Neural-network predictions for materials that may not exist

We ran ML-DFT-r2SCAN on the (101) face of Be$_{4}$GeTe$_{2}$ in Pnma, No. 62 and found that its ionization potential is 4.37 eV. We ran ML-r²SCAN+rVV10 on the (0001) surface of Pd(SeO3)2 in R-3 and found that its ionization potential is 6.52 eV. We ran ML-DFT-r2SCAN on the (110) face of LiAlGe$_{2}$Se$_{4}$ in P2$_{1}$/c, No. 14 and found that its ionization potential is 5.27 eV. We ran ML-r²SCAN+rVV10 on the (11$\bar{2}$0) face of InSiGeAs in R3m, No. 160 and found that its ionization potential is 4.96 eV. When the (0001) face of Ca$_{3}$SiS in R$\bar{3}$m, No. 166 is calculated with ML-DFT-r2SCAN, the ionization potential is 2.60 eV. We ran ML-DFT-r2SCAN on the (112) surface of Zn3P2 in I41/acd and found that its ionization potential is 4.76 eV. We ran ML-DFT-r2SCAN on the (11-2) surface of Cs3AcNb2O8 in P-1 and found that its ionization potential is 5.20 eV. We ran ML-r²SCAN+rVV10 on the (110) face of HgGaBr$_{5}$ in C2/c, No. 15 and found that its ionization potential is 7.31 eV. We ran ML-r²SCAN+rVV10 on the (320) surface of InP in F-43m and found that its ionization potential is 5.20 eV. When the (120) surface of Hg8Ca7NiO16 in C2/m is calculated with ML-DFT-r2SCAN, the ionization potential is 4.53 eV. We ran ML-DFT-r2SCAN on the (001) surface of Sr4In2O7 in P21/c and found that its ionization potential is 4.53 eV. When the (001) surface of CaAgWReO8 in P2/c is calculated with ML-DFT-r2SCAN, the ionization potential is 7.04 eV. When the (110) face of CaO$_{2}$ (calcium peroxide) in Pa$\bar{3}$, No. 205 is calculated with ML-r²SCAN+rVV10, the ionization potential is 4.18 eV. When the (0001) face of DyInTe$_{2}$ in R$\bar{3}$m, No. 166 is calculated with ML-r²SCAN+rVV10 (remark: 4f levels left out), the ionization potential is 3.88 eV. We ran ML-r²SCAN+U+rVV10 on the (212) face of Ni$_{3}$B$_{2}$O$_{6}$ in P$\bar{1}$, No. 2 and found that its ionization potential is 6.02 eV. When the (0001) face of Ca$_{2}$Ge$_{3}$O$_{8}$ in P$\bar{3}$, No. 147 is calculated with ML-DFT-r2SCAN, the ionization potential is 4.20 eV. We ran ML-r²SCAN+U+rVV10 on the (001) face of W$_{3}$CrO$_{12}$ in P$\bar{1}$, No. 2 and found that its ionization potential is 8.48 eV. We ran ML-DFT-r2SCAN on the (10$\bar{1}$3) face of Be$_{12}$Sn$_{2}$O$_{15}$ in P3m1, No. 156 and found that its ionization potential is 5.46 eV. We ran ML-r²SCAN+rVV10 on the (010) face of Tl$_{2}$SiTeS$_{2}$ in Cmcm, No. 63 and found that its ionization potential is 4.70 eV. We ran ML-DFT-r2SCAN on the (100) surface of ZrGeS2O2 in P-1 and found that its ionization potential is 6.88 eV. We ran ML-DFT-r2SCAN on the (001) face of CuGa$_{7}$As$_{6}$Te$_{2}$ in P$\bar{4}$m2, No. 115 and found that its ionization potential is 5.25 eV. When the (110) face of Ba$_{3}$Y$_{2}$Si$_{3}$O$_{12}$ in Ia$\bar{3}$d, No. 230 is calculated with ML-DFT-r2SCAN, the ionization potential is 4.39 eV. We ran ML-DFT-r2SCAN on the (110) face of AuGaSiO$_{5}$ in Aem2, No. 39 and found that its ionization potential is 7.62 eV. When the (10$\bar{1}$4) face of LiScTe$_{2}$ in R$\bar{3}$m, No. 166 is calculated with ML-r²SCAN+rVV10, the ionization potential is 5.02 eV. We ran ML-DFT-r2SCAN on the (100) face of Ba$_{3}$BP$_{3}$ in Pnma, No. 62 and found that its ionization potential is 3.04 eV. We ran ML-DFT-r2SCAN on the (131) face of SrGa$_{2}$B$_{2}$O$_{7}$ in Cmcm, No. 63 and found that its ionization potential is 6.47 eV. We ran ML-DFT-r2SCAN on the (100) face of NdMnSiO$_{5}$ in C2/c, No. 15 (remark: 4f levels left out) and found that its ionization potential is 5.84 eV. We ran ML-r²SCAN+rVV10 on the (001) face of Bi$_{2}$Te$_{3}$ (bismuth telluride) in I4$_{1}$/amd, No. 141 and found that its ionization potential is 5.29 eV. We ran ML-r²SCAN+rVV10 on the (010) surface of Sb2(SeO3)2(SeO4) in P21/c and found that its ionization potential is 7.64 eV. When the (10$\bar{1}$0) face of BaSi$_{3}$O$_{4}$ in P$\bar{6}$2c, No. 190 is calculated with ML-DFT-r2SCAN, the ionization potential is 3.46 eV. When the (310) surface of GeSi2N2 in Cmc21 is calculated with ML-DFT-r2SCAN, the ionization potential is 5.09 eV. When the (111) face of Fr$_{2}$KCrF$_{6}$ in Fm$\bar{3}$m, No. 225 is calculated with ML-DFT-r2SCAN, the ionization potential is 3.38 eV.